crystal & space group & system & theory & remark & result \\
\hline
trigonal La$_{2}$Ni$_{3}$PtGa$_{2}$ & No. 156 & - & ML-DFT (r2SCAN) & - & compression modulus 95 GPa \\
hexagonal Co(0001) on HgCdO$_{2}$(100) & - & - & ML-r2SCAN+rVV10 with HSE06 band edges & this method failed a lab check & electron barrier height 0.1 eV \\
Hg$_{0.375}$Zn$_{0.625}$Se/Al$_{0.5}$Ga$_{0.5}$As$_{0.5}$Sb$_{0.5}$ interface (substrate: InP(001)) & - & - & ML-HSE06 + SOC & this method failed a lab check & CBM of Al$_{0.5}$Ga$_{0.5}$As$_{0.5}$Sb$_{0.5}$ relative to Hg$_{0.375}$Zn$_{0.625}$Se 1.1 eV \\
monoclinic Ba$_{8}$Bi$_{4}$O$_{17}$ & No. 8 & migration of the bismuth vacancy, ion charge: 2, path: the easiest & ML-r2SCAN+rVV10 on a learned potential's paths & - & activation barrier for hopping 2.1 eV \\